A machine-learned model estimated all of the following values to approximate the stated functional; they are not calculations or measurements. Some random noise has been added.

For a vacancy–Pd defect pair (VIn–PdGa) in CuAu-type InGaAs$_2$ (ordered alloy), estimated HSE06 hybrid DFT gives the pair binding energy (energy cost of separating the pair) for neutral pair from neutral constituents as 0.2 eV.
For one antimony atom in place of a host Ge atom at the plane of contact between YSb (rock salt) and Ge(001) (remark: an idealized interface), the interface segregation energy (referenced to the dopant inside the semiconductor, negative if the best interface site attracts it) expected from estimated r2SCAN meta-GGA is -1.1 eV.
In the case of a Pt dopant on a Ga site adjacent to a Sc dopant on a Ga site in cubic GaAs, the binding energy of the complex for neutral defects (energy released on pairing) from estimated HSE06 hybrid DFT is 0.2 eV.
Note on CuAu(101) on TiSi(210) (FeB structure) with 13.1 chlorine atoms per square nanometre between them (remark: not checked against measurements): work of separation (relaxed, with the impurity staying on whichever surface gives the lower energy) with estimated r2SCAN meta-GGA is 1.1 J/m^2.
